the MgZr/a-HfO<sub>2</sub> interface was studied in ML-r2SCAN (remark: a learned potential made the glass; this method failed a lab check), where its EWF equals 3.32 eV.
Within ML-HSE06, Cs<sub>2</sub>(C<sub>4</sub>O<sub>4</sub>)(SeO<sub>4</sub>)<sub>2</sub>·4H<sub>2</sub>O (P2<sub>1</sub>/c) is found to have a predicted band gap of 4.77 eV.
Within ML-r2SCAN, BiAgNa (P4/nmm) (remark: without LO-TO splitting) is found to have a maximum zone-center phonon frequency (no LO-TO splitting) of 155 cm⁻¹.
Tl<sub>3</sub>Ti<sub>3</sub>K<sub>9</sub>S<sub>2</sub>O<sub>6</sub>F<sub>20</sub> (C2/m) was studied in ML-r2SCAN+rVV10, where its electron effective mass m* equals 18.9 mₑ.
amorphous Si91Ca9 oxynitride with 76% N was studied in ML-r2SCAN (remark: a learned potential made the glass), where its dielectric constant κ (static) equals 8.5.
Within ML-HSEsol, PbK<sub>2</sub>I<sub>4</sub> (Cmmm) is found to have a formation energy of -1.22 eV atom⁻¹.
the (0001) Bi<sub>4</sub>P<sub>2</sub>S<sub>3</sub> surface (P-3m1) was studied in ML-r2SCAN+D4, where its ionisation energy equals 6.33 eV.
the (0001) Ti<sub>3</sub>MnBiGd<sub>3</sub>O<sub>14</sub> surface (R-3m) (from the bulk band edges) was studied in ML-r2SCAN, where its ionisation energy equals 5.56 eV.